Within ML-r2SCAN with HSE06 band edges, RhSn2 on top of AlGaN2(10-10) (remark: this method failed a lab check) is found to have an electron barrier height of 2.10 eV.
ErPt2 on top of AlGaSb2(110) was studied in ML-r2SCAN with HSE06 band edges (remark: this method failed a lab check; 4f levels left out), where its electron barrier height equals 0.43 eV.
Within ML-r2SCAN with HSE06 band edges, Rh3Se8 on top of 6H-SiC(000-1) (remark: this method failed a lab check) is found to have an electron barrier height of 1.54 eV.
Mo3Si on AlN(10-10) was studied in ML-r2SCAN with HSE06 band edges (remark: this method failed a lab check), where its electron barrier height equals 2.57 eV.
ScNiSi on top of N-terminated diamond(001) was studied in ML-r2SCAN with HSE06 band edges (remark: this method failed a lab check), where its electron barrier height equals 3.49 eV.
Ni3B on top of ZnO(0001) was studied in ML-r2SCAN with HSE06 band edges (remark: this method failed a lab check), where its electron barrier height equals -0.06 eV.
Y5Ge3 on top of Si(110) was studied in ML-r2SCAN with HSE06 band edges (remark: this method failed a lab check), where its electron barrier height equals 0.32 eV.
ScNiSi on top of InAlAs2(110) was studied in ML-r2SCAN with HSE06 band edges (remark: this method failed a lab check), where its electron barrier height equals 0.37 eV.
Within ML-r2SCAN with HSE06 band edges, Sr5Ge3 on Ge(001) (remark: this method failed a lab check) is found to have an electron barrier height of 0.50 eV.
ScNiGa2 on top of AlN(0001) was studied in ML-r2SCAN with HSE06 band edges (remark: this method failed a lab check), where its electron barrier height equals 2.81 eV.
Within ML-r2SCAN with HSE06 band edges, TiSb2 on top of α-Ga2O3(0001) (remark: this method failed a lab check) is found to have an electron barrier height of 0.39 eV.
RhPb2 on InP(001) was studied in ML-r2SCAN with HSE06 band edges (remark: this method failed a lab check), where its electron barrier height equals 0.43 eV.
MgEr on top of diamond(110) was studied in ML-r2SCAN with HSE06 band edges (remark: this method failed a lab check; 4f levels left out), where its electron barrier height equals 4.36 eV.
CaMg2 on top of AlP(110) was studied in ML-r2SCAN with HSE06 band edges (remark: this method failed a lab check), where its electron barrier height equals 0.47 eV.
ErPt2 on top of AlN(000-1) was studied in ML-r2SCAN with HSE06 band edges (remark: this method failed a lab check; 4f levels left out), where its electron barrier height equals 1.87 eV.
Nb6C5 on top of Si(001) was studied in ML-r2SCAN with HSE06 band edges (remark: this method failed a lab check), where its electron barrier height equals 0.33 eV.